formula, method, remark, hole barrier from the first layer into the second [eV]
β-Al0.25In0.25Ga1.5O3/β-In0.5Ga1.5O3 on β-In0.25Ga1.75O3(001), an ML model of a dielectric-dependent hybrid with spin–orbit coupling, this method failed a lab check, -0.05
PbSn0.75Zr0.25O3/SrZrO3 heterojunction on BiAl0.25Sc0.75O3(001), an ML model of a dielectric-dependent hybrid with spin–orbit coupling, this method failed a lab check, 1.07
β-Al0.5In0.25Ga1.25O3/β-Ga1.5Al0.5O3 heterojunction on β-Al0.75Ga1.25O3(010), an ML model of a dielectric-dependent hybrid with spin–orbit coupling, this method failed a lab check, 0.07
β-Al0.75In0.5Ga0.75O3/β-Ga1.5Al0.5O3 heterojunction on β-In0.25Ga1.75O3(−201), an ML model of a dielectric-dependent hybrid with spin–orbit coupling, this method failed a lab check, 0.19
β-Ga2O3/β-Ga1.25Sc0.75O3 heterojunction on β-Ga2O3(010), an ML model of a dielectric-dependent hybrid with spin–orbit coupling, this method failed a lab check, -0.09
KNb0.75Ta0.25O3/SrSnO3 heterojunction on SrZr0.75Hf0.25O3(001), an ML model of a dielectric-dependent hybrid with spin–orbit coupling, this method failed a lab check, 0.78
Pb0.5Sr0.5TiO3/Bi0.5La0.5ScO3 heterojunction on PbSnO3(001), an ML model of a dielectric-dependent hybrid with spin–orbit coupling, this method failed a lab check, 0.25
β-Al0.75In0.5Ga0.75O3/β-Al1.25In0.5Ga0.25O3 on β-Ga2O3(001), an ML model of a dielectric-dependent hybrid with spin–orbit coupling, this method failed a lab check, 0.22
Pb0.5Ba0.5ZrO3/AgTaO3 heterojunction on PrScO3(001), an ML model of a dielectric-dependent hybrid with spin–orbit coupling, this method failed a lab check, 0.08
β-Ga1.75In0.25O3/β-AlGaO3 heterojunction on β-Al0.5Ga1.5O3(001), an ML model of a dielectric-dependent hybrid with spin–orbit coupling, this method failed a lab check, 0.15
Na0.5K0.5SbO3/LaSc0.5Al0.5O3 heterojunction on KTaO3(001), an ML model of a dielectric-dependent hybrid with spin–orbit coupling, this method failed a lab check, -0.48
PbSnO3/Sr0.5Ba0.5TiO3 heterojunction on PbSnO3(001), an ML model of a dielectric-dependent hybrid with spin–orbit coupling, this method failed a lab check, 0.23
PbZr0.25Ti0.75O3/NaTa0.25Nb0.75O3 on La0.5Y0.5ScO3(001), an ML model of a dielectric-dependent hybrid with spin–orbit coupling, this method failed a lab check, 0.87
PbHfO3/KNbO3 heterojunction on KNbO3(001), an ML model of a dielectric-dependent hybrid with spin–orbit coupling, this method failed a lab check, 0.70
β-Al0.5In0.25Ga1.25O3/β-AlGaO3 heterojunction on β-Al0.25Ga1.75O3(−201), an ML model of a dielectric-dependent hybrid with spin–orbit coupling, this method failed a lab check, 0.36
β-Al0.75In0.5Ga0.75O3/β-Al0.5Ga1.5O3 on β-AlIn0.25Ga0.75O3(001), an ML model of a dielectric-dependent hybrid with spin–orbit coupling, this method failed a lab check, 0.12
BaTiO3/BiAlO3 heterojunction on Sr0.5Pb0.5Sn0.75Ti0.25O3(001), an ML model of a dielectric-dependent hybrid with spin–orbit coupling, this method failed a lab check, -0.34
β-Al0.5In0.25Ga1.25O3/β-Ga1.5Al0.5O3 heterojunction on β-AlGaO3(−201), an ML model of a dielectric-dependent hybrid with spin–orbit coupling, this method failed a lab check, 0.25
SrTiO3/Ba0.5Pb0.5SnO3 on KTa0.5Nb0.5O3(001), an ML model of a dielectric-dependent hybrid with spin–orbit coupling, this method failed a lab check, 0.16
BaHf0.25Ti0.75O3/Sr0.5Pb0.5SnO3 on Ba0.5Ca0.5TiO3(001), an ML model of a dielectric-dependent hybrid with spin–orbit coupling, this method failed a lab check, -0.59
β-Al1.25In0.25Ga0.5O3/β-Ga1.25Al0.75O3 heterojunction on β-Al0.75Ga1.25O3(−201), an ML model of a dielectric-dependent hybrid with spin–orbit coupling, this method failed a lab check, 0.07
Ca0.5Sr0.5TiO3/KTaO3 heterojunction on K0.5Ag0.5SbO3(001), an ML model of a dielectric-dependent hybrid with spin–orbit coupling, this method failed a lab check, 0.39
β-Al0.5In0.25Ga1.25O3/β-AlGaO3 on β-Ga2O3(010), an ML model of a dielectric-dependent hybrid with spin–orbit coupling, this method failed a lab check, 0.11
CaSnO3/SrSn0.5Zr0.5O3 heterojunction on LaGaO3(001), an ML model of a dielectric-dependent hybrid with spin–orbit coupling, this method failed a lab check, -0.10